{"formula": "ordered Zr0.5Ti0.5N", "sg": "#166", "case": "(10-17) surface plane", "xc": "ML-r2SCAN+rVV10", "E_vac − EF [eV]": 2.85}
{"formula": "NiW2", "sg": "#87", "xc": "ML-r2SCAN", "shear modulus of elasticity [GPa]": 119}
{"formula": "PbSnO3/Ba0.5Sr0.5Sn0.25Ti0.75O3 heterojunction on a (001) NdScO3 substrate", "xc": "an ML model of a dielectric-dependent hybrid+SOC", "remark": "this method failed a lab check", "CBO (Ba0.5Sr0.5Sn0.25Ti0.75O3 relative to PbSnO3) [eV]": -0.05}
{"formula": "Ru2Ir3Ba8", "sg": "#146", "xc": "ML-r2SCAN+rVV10", "bulk elastic modulus [GPa]": 24.1}
{"formula": "Rb4HfAg12Ge3S16", "sg": "P-1", "xc": "ML-r2SCAN+rVV10", "me* [mₑ]": 0.33}
{"formula": "Ba3As14", "sg": "#123", "case": "at 300 K", "xc": "ML-r2SCAN", "lattice thermal conductivity κ_pure of isotopically pure material [W/(m K)]": 0.47}
{"formula": "Mg24Pt9Y4", "sg": "#12", "case": "(010) surface plane", "xc": "ML-r2SCAN", "E_vac − EF [eV]": 3.42}
{"formula": "Ag6La4Te13S3", "sg": "#36", "xc": "ML-r2SCAN+rVV10", "shear modulus of elasticity [GPa]": 17.4}
{"formula": "Ga6MgGeP8", "sg": "#121", "case": "interstitial H", "xc": "ML-HSE06", "remark": "further charges may be stable", "donor level (1+/0) above Ev [eV]": 1.39}
{"formula": "SiO2/HfO2 (amorphous, oxide dipole layer with Ca/B = 75/25)", "xc": "ML-r2SCAN", "remark": "a learned potential made the glass; this method failed a lab check; the HfO2 is largely crystalline", "change in threshold voltage [V]": -0.719}
{"formula": "titanium(III) nitride", "sg": "#225", "case": "V_N migration, path: the easiest", "xc": "ML-r2SCAN on a learned potential's paths", "activation energy for migration [eV]": 3.71}
{"formula": "In2ZnIr2NiZr3", "sg": "#38", "xc": "ML-r2SCAN", "bulk elastic modulus [GPa]": 153}
{"formula": "Zr6RhPd", "sg": "R-3", "xc": "ML-r2SCAN", "resistivity ρ at 300 K [μΩ-cm]": 70}
{"formula": "tetragonal Pt2Si (101) grown on tetragonal CaGeN2 (110)", "xc": "ML-r2SCAN+rVV10", "remark": "this method failed a lab check", "work of interfacial separation [J m-2]": 1.77}
{"formula": "CoSc3Zr", "sg": "#68", "xc": "ML-r2SCAN", "E_form [eV/atom]": -0.05}
{"formula": "C18H16Cl2O2", "sg": "P-43n", "xc": "ML-HSE06", "predicted Eg [eV]": 3.73}